Learned estimates of DFT results for known or invented materials:

LaOBr(001)/rhombohedral Ga₂O₃(01-12) interface; ML-r2SCAN+rVV10; potential step due to the interface dipole: -0.5 eV
AgLa(SeO₄)₂ (C2/m), at 300 K; ML-DFT (r2SCAN); cutoff frequency for 90% of the phonon heat transport: 235 cm-1